Estimated by a model fitted to DFT

Within ML-predicted HSE06 hybrid DFT, interstitial C next to interstitial Na in 3C-SiC (F-43m) (remark: shallow levels aren't counted) is found to have an ε(0/-1) − Ev of 1.53 eV.
Within estimated HSE06 hybrid DFT, a pair made of a Fe atom occupying an Al lattice site and a N self-interstitial in wurtzite aluminum nitride is found to have a pairing energy (positive = bound) for (Fe_Al–N_i)⁻² from Fe_Al⁻¹ + N_i⁻¹ of 0.29 eV.
A pair made of a F atom occupying an O lattice site and a Mg atom occupying a Ge lattice site in hexagonal germanium dioxide was studied in ML-predicted HSE06 hybrid DFT (remark: shallow levels aren't counted), where its ε(0/-1) − Ev equals 2.17 eV.
Within estimated r2SCAN meta-GGA, In migration by the vacancy mechanism in ZrO2 (P42/nmc) (tetragonal, on Zr's site, paired with a vacancy of Zr, charge -5) is found to have a migration barrier of 2.57 eV.
A pair made of a Sc atom occupying a Hf lattice site and interstitial Cu in ferroelectric orthorhombic hafnium oxide was studied in ML-HSE06 hybrid DFT, where its pairing energy (positive = bound) for (Sc_Hf–Cu_i)⁺² from Sc_Hf⁰ + Cu_i⁺² equals 0.77 eV.
Within ML-estimated HSE06 hybrid DFT, a pair made of a Be atom occupying a W lattice site and a N atom occupying a Se lattice site in 2H-tungsten diselenide is found to have a pairing energy (positive = bound) for Fermi energy at mid-gap of -0.38 eV.
Within ML-HSE06 hybrid DFT, vacancy-assisted diffusion of substitutional Cd on Al sites in rhombohedral alumina (Al2O3) (R-3c, rhombohedral) (corundum, q=-4) is found to have a migration barrier of 2.47 eV.
Within estimated HSE06 hybrid DFT, a pair made of a Ba atom occupying a Ga lattice site and a Ge atom occupying a Ga lattice site in wurtzite gallium nitride (P63mc, hexagonal) is found to have a pairing energy (positive = bound) for (Ba_Ga–Ge_Ga)⁰ from Ba_Ga⁻¹ + Ge_Ga⁺¹ of 0.59 eV.
Within ML-HSE06 hybrid DFT, a pair made of substitutional P and interstitial H in diamond cubic silicon is found to have a pairing energy (positive = bound) for (P_Si–H_i)⁰ from P_Si⁺¹ + H_i⁻¹ of 0.95 eV.
Within ML-predicted HSE06 hybrid DFT, a pair made of an Ag atom occupying a Si lattice site and a B atom occupying a Si lattice site in α-quartz silica is found to have a pairing energy (positive = bound) for (Ag_Si–B_Si)⁰ from Ag_Si⁰ + B_Si⁰ of 1.63 eV.